Formula & Space group & Theory & Remark & top zone-centre optical mode [cm^-1] \\
\hline
CrTa2O6 & P42/mnm & ML-r²SCAN+U & without LO-TO splitting & 833 \\
KDyMo2S8 & P2/c & ML-r2SCAN & without LO-TO splitting & 513 \\
Al2InCo3Pt10 & P1 & ML-r2SCAN & without LO-TO splitting & 297 \\
NaBaNb2O5N & Cm & ML-r2SCAN & without LO-TO splitting & 968 \\
Ba4Sr4Pu6PdPtO24 & R3, rhombohedral & ML-r2SCAN & without LO-TO splitting & 672 \\
Na3GaO3 & C2/m & ML-r2SCAN & without LO-TO splitting & 679 \\
Cs2CaSiO4 & Cmc21 & ML-r²SCAN+U & without LO-TO splitting & 915 \\
Ni$_3$RhS$_6$ (nickel rhodium sulfide) & R3, No. 146 & ML-r2SCAN & without LO-TO splitting & 382 \\
GdCu$_3$O$_3$ (gadolinium copper oxide) & P222$_1$, No. 17 & ML-r2SCAN & without LO-TO splitting & 659 \\
Ba$_3$LaYS$_6$ (barium lanthanum yttrium sulfide) & R-3c, No. 167 & ML-r²SCAN+rVV10 & without LO-TO splitting & 302 \\
YSnSbO6 & I-42m & ML-r2SCAN & without LO-TO splitting & 728 \\
VW$_2$Te$_2$S$_2$ & P-1, No. 2 & ML-r²SCAN+rVV10 & without LO-TO splitting & 379 \\
Zr$_3$Pd$_4$Sb$_4$ (zirconium palladium antimonide) & I-42m, No. 121 & ML-PBEsol+U & without LO-TO splitting & 216 \\
YbThGe$_2$O$_7$ & C2, No. 5 & ML-r2SCAN & without LO-TO splitting & 814 \\
GeTaO$_4$ & Cmmm, No. 65 & ML-PBEsol+U & without LO-TO splitting & 802 \\
Ti$_3$TaC$_4$ (titanium tantalum carbide) & Cmmm, No. 65 & ML-r2SCAN & without LO-TO splitting & 739 \\
Mg$_2$YF$_7$ (magnesium yttrium fluoride) & P1, No. 1 & ML-r2SCAN & without LO-TO splitting & 568 \\
Tl$_4$GaSi$_3$BiO$_{11}$ & I-4, No. 82 & ML-r2SCAN & without LO-TO splitting & 1030 \\
Mg$_5$Al$_4$Mo$_3$O$_{20}$ (magnesium aluminum molybdenum oxide) & P6$_3$/m, No. 176 & ML-r²SCANh & without LO-TO splitting & 987 \\
Pb$_7$Ti$_{16}$SnO$_{48}$ (lead titanium tin oxide) & C2/m, No. 12 & ML-r2SCAN & without LO-TO splitting & 788 \\
BaMo2O2(As2O7)2 & P21/c & ML-r²SCAN+U & without LO-TO splitting & 1024 \\
BiSbS & P213 & ML-r2SCAN & without LO-TO splitting & 250 \\
HfTi$_2$Ru$_4$Ge$_4$ (hafnium titanium ruthenium germanide) & I-42m, No. 121 & ML-r2SCAN & without LO-TO splitting & 310 \\
AgZn3BS5 & P1 & ML-r2SCAN & without LO-TO splitting & 670 \\
HfO(SeO$_3$) & C2/c, No. 15 & ML-r2SCAN & without LO-TO splitting & 902 \\
Cs$_7$Ga$_3$HClF$_{11}$ & Imm2, No. 44 & ML-r²SCAN+rVV10 & without LO-TO splitting & 1040 \\
Cu2HgGeTe3S & Cm & ML-r²SCAN+rVV10 & without LO-TO splitting & 324 \\
Cs$_3$Al$_2$O$_7$Br & P6$_3$/mmc, No. 194 & ML-r2SCAN & without LO-TO splitting & 1067 \\
BeAl3CdPN6 & P31m & ML-r2SCAN & without LO-TO splitting & 957 \\
AgPtIrO$_6$ (silver platinum iridium oxide) & P-31c, No. 163 & ML-r2SCAN & without LO-TO splitting & 629 \\
RuGa intermetallic & P2$_1$3, No. 198 & ML-r2SCAN & without LO-TO splitting & 261 \\
Ca$_{12}$Mg$_4$FeNi$_3$O$_{20}$ & Cm, No. 8 & ML-r²SCAN+U+rVV10 & without LO-TO splitting & 587 \\